Task: estimate the ML-r2SCAN result for the (101) surface of La3Mg3Ru2 [P4/mmm].
Answer: work function 2.84 eV

Q: What does ML-r2SCAN give for a neutral vacancy on the bismuth sublattice (V_{Bi}) in BiF₃ [R3̄c] (Bi-rich growth conditions)?
A: The formation energy is 9.13 eV.

Task: estimate the ML-r2SCAN+rVV10 with HSE06 band edges result for the ZrSiO₄ (101)–Rh (111) interface.
Answer: electron barrier 3.47 eV

Task: estimate the ML-r2SCAN result for Pt and Si on each other's sites in HfPtSi2 [P4] (charge: 0).
Answer: energy to exchange two nearby atoms 1.47 eV

Q: What does ML-r2SCAN with HSE06 band edges give for tantalum-site carbon (C_{Ta}) in YTaO₄ [P2/c] (remark: further charges may be stable)?
A: The transition level above valence band (0/-1) is 1.81 eV.

Task: estimate the ML-HSE06 + spin-orbit coupling result for the interface of Ge with In₀.₂₅Al₀.₇₅As₀.₃₁₂₅P₀.₆₈₇₅, pseudomorphic on In₀.₈₁₂₅Al₀.₁₈₇₅P(001) (remark: this method failed a lab check).
Answer: hole barrier from the first layer into the second 1.20 eV

Task: estimate the ML-r2SCAN result for a neutral vacancy on the selenium sublattice (V_{Se}) in CaZnSe₂ [P4̄m2] (Se-rich growth conditions).
Answer: formation energy 3.70 eV

Q: What does ML-r2SCAN give for Cu₃Ge₂Si₃P₆ [I4̄3m]?
A: The mean lattice thermal conductivity with one isotope of each element at 300 K by the Boltzmann equation in r2SCAN is 1.23 W/(m K).

Task: estimate the ML-r2SCAN result for boron magnesium oxynitride glass (Mg/(B+Mg) = 0.43, N/(N+O) = 0.24) (remark: a learned potential made the glass).
Answer: static dielectric constant 7.14

Task: estimate the ML-r2SCAN result for TlCuGa₂O₄ [P6̄m2] (remark: without LO-TO splitting).
Answer: highest zone-center phonon 717 cm-1

Task: estimate the ML-r2SCAN result for PbFCl(210) surface [Pnma].
Answer: surface energy 0.27 J/m2

Task: estimate the ML-r2SCAN+rVV10 result for the tetragonal TlInTe₂ (100)/β-In₂S₃ (001) interface (remark: this method failed a lab check).
Answer: work of separation 0.32 J/m²

Q: What does ML-r2SCAN+rVV10 with HSE06 band edges give for the Cd (0001)/1L PbI₂ contact (remark: this method failed a lab check)?
A: The electron barrier is -0.31 eV.

Q: What does ML-r2SCAN+rVV10 give for Si₁₁H₁₅NO₅ [P1̄]?
A: The electron effective mass is 2.9 m_e.

Task: estimate the ML-r2SCAN with HSE06 band edges result for fluorine-site selenium (Se_{F}) in LiAuF₄ [C2/c] (remark: further charges may be stable).
Answer: transition level above valence band (+1/0) 2.00 eV

Task: estimate the ML model of the study of adsorption in HSE06+D4 (starting from r2SCAN's structures) result for Ba₂Pd₆AgB(101̄1) surface [R3̄m].
Answer: adsorption energy of C by HSE06+D4 2.93 eV

Task: estimate the ML-r2SCAN+rVV10 result for C₁₂H₈CdN₂O₄Se [P4̄2₁m].
Answer: electron effective mass 6.8 m_e

Task: estimate the ML-r2SCAN result for YCuNi₂ [R3̄m].
Answer: bulk modulus 129 GPa

Task: estimate the ML-HSE06 result for C₄H₁₂CaO₁₀(010) surface [P1̄] (from the bulk band edges).
Answer: ionization potential 7.18 eV

Task: estimate the ML-r2SCAN+rVV10 result for the VN (100)/1L h-BN contact.
Answer: unrelaxed work of separation 0.41 J/m²

Q: What does ML-r2SCAN give for TiPt6Mg [P4/mmm]?
A: The formation energy is -0.81 eV/atom.

Task: estimate the ML-r2SCAN+rVV10 result for MgBeSe₂ [P4̄m2] (remark: without LO-TO splitting).
Answer: highest zone-center phonon 479 cm-1

Task: estimate the ML-r2SCAN+rVV10 result for KBaMg3As3 [P4/nmm].
Answer: hole mass 0.75 m_e

Q: What does ML-HSE06 + spin-orbit coupling give for In0.5625Ga0.4375P/Si0.65625Ge0.34375 on Si0.3125Ge0.6875(001) (remark: this method failed a lab check)?
A: The hole barrier from the first layer into the second is -0.39 eV.